lithium gallium ditelluride in I$\bar{4}$2d, #122 / ML-r2SCAN+rVV10 / static relative permittivity 9
La2AgInTe5 in Cmc21 / ML-r2SCAN and r2SCAN+rVV10 / static relative permittivity 22
Mg$_{2}$TeSe$_{3}$ in Imm2, #44 / ML-r2SCAN+rVV10 and HSE06 / static relative permittivity 13
RhBiBa$_{3}$O$_{6}$ in R$\bar{3}$c, #167 / ML-r²SCAN / static relative permittivity 21
CrMnCa$_{5}$O$_{10}$ in P2/c, #13 / ML-r2SCAN+U and HSE06 / static relative permittivity 18
CuZn2FeO4 in P-3m1 / ML-r2SCAN+U / static relative permittivity 13
Ag$_{4}$SO$_{4}$Hg in P2$_{1}$3, #198 / ML-r²SCAN / static relative permittivity 12
AlGeSe$_{3}$ in P$\bar{3}$1m, #162 / ML-r2SCAN+D4 / static relative permittivity 11
SnHfO$_{4}$ in P2$_{1}$/c, #14 / ML-r²SCAN / static relative permittivity 18
rubidium niobate in R3m, #160 / ML-r²SCAN / static relative permittivity 25
BaFeSi4O10 in P21/c / ML-r²SCAN / static relative permittivity 7
LaAg7Al6O14 in R-3 / ML-r²SCAN / static relative permittivity 12